Surrogate-model predictions

surrogate HSE06 gives the 1NN complex of S occupying one Si site with Cl on the C sublattice in 4H-SiC in P63mc a E_B (neutral) of 2.29 eV.

ML-HSE06 gives the Sn monovacancy and C at a site normally held by O on neighbouring sites in rutile SnO2 a binding energy of the neutral pair of 7.64 eV.

surrogate HSE06 predicts that a nearest-neighbor pair of Sb at a Mo site and Re at a Mo site in bulk 2H-MoS2 has a fixed-charge binding energy (q = -1) of -0.07 eV.

ML-HSE06 gives interstitial C next to the O interstitial in diamond-cubic Ge in Fd-3m a binding energy for E_F pinned at mid-gap of 1.26 eV.

surrogate HSE06 gives the 1NN complex of O occupying one Si site with a single N interstitial in diamond cubic Si in Fd-3m a binding energy of the 0 complex of 2.39 eV.

estimated HSE06 predicts that the Cd-on-W substitution in the first coordination shell of the N-on-Se substitution in 2H-WSe2 in P63/mmc has a binding energy associated with Cd_W(0) + N_Se(0) → Cd_W–N_Se(0) of 0.37 eV.

ML-HSE06 gives a nearest-neighbor pair of an As atom occupying a Ti site and substitutional As on the O sublattice in rutile (TiO2) a binding energy (positive if they attract) (As_O(+5) + As_Ti(+1) → As_O–As_Ti(+6)) of 0.51 eV.

estimated HSE06 predicts that a potassium atom at an interstitial site paired with an extra, interstitial lithium atom in β-Ga2O3 in C2/m has a binding energy (positive if they attract) (Fermi level at the host's own trapped hole's level) of -0.19 eV.